Neural-network predictions for materials that may not exist:

Crystal & Space group & System & Functional & Work function [eV] \\
\hline
La5Rh4Si10 & P4/mbm & (110) surface & ML-r2SCAN & 3.11 \\
La$_{2}$FeAuN (lanthanum iron gold nitride) & #123 & (201)-oriented surface & ML-r2SCAN & 2.71 \\
Hf$_{6}$Zr$_{2}$O (hafnium zirconium oxide) & #26 & (011)-oriented surface & ML-r2SCAN & 3.55 \\
ZrTl2 & I41/amd & (001) surface & ML-r2SCAN & 3.80 \\
MgNbCo$_{2}$ intermetallic & #123 & (105)-oriented surface & ML-r²SCAN+rVV10 & 4.23 \\
InZr$_{6}$N$_{3}$ (indium zirconium nitride) & #11 & (100)-oriented surface & ML-r2SCAN & 3.79 \\
CoMnPd$_{2}$ intermetallic & #123 & (102)-oriented surface & ML-r2SCAN & 4.57 \\
ZrZn2Ge & I4/mmm & (103) surface & ML-r2SCAN & 4.11 \\